Ga3KCs2H12 (Cc); ML-r2SCAN; largest phonon frequency in the Brillouin zone 1934 cm⁻¹
Sr3Mg2Sc3P8Pd2 (Fmm2); ML-HSE06; crystallographic density Dx 4.0 g cm⁻³
(001) Co2SrSiN surface (Cmcm); ML-r2SCAN; scalar surface stress ½ Tr f (positive if tensile) 1.1 N/m
CaIF (P4/nmm); ML-r2SCAN+rVV10 shifted to the HSE06 gap; constringence 29
FeGeOS (Pca2_1); ML-r2SCAN shifted to the HSE06 gap; c-axis refractive index at 589 nm 2.8
PdSn4/AlP(110) metal-semiconductor junction; ML-r2SCAN with HSE06 band edges (remark: this method failed a lab check); Schottky barrier to the valence band 1.4 eV
Ti3C2N (Immm); ML-r2SCAN; reflectivity at 633 nm 34 %
ZnLa2ScS4 (P2/m); ML-r2SCAN+rVV10; hydrostatic bulk modulus 78 GPa